Q: What does ML-r2SCAN+rVV10 with HSE06 band edges give for I4/mmm La2O2Te(101) on P-3m1 CaO2H2(0001)?
A: The VBO (film − the substrate) is 3.5 eV.

Task: estimate the ML-r2SCAN+rVV10 with HSE06 band edges result for the Sb₂Te₂Se(0001)/SnO₂(101) heterojunction, fit 3.
Answer: VBO (film − the substrate) 2.9 eV

Task: estimate the ML-r2SCAN+rVV10 with HSE06 band edges result for the KNiF₃(100)/Rb₂PbCl₆(111) heterojunction.
Answer: VBO (film − the substrate) 0.0 eV

Task: estimate the ML-r2SCAN+rVV10 with HSE06 band edges result for the NaHoS₂(0001)/Ga₂AsP(100) [zincblende (110)] heterojunction (remark: 4f levels left out).
Answer: VBO (film − the substrate) 0.5 eV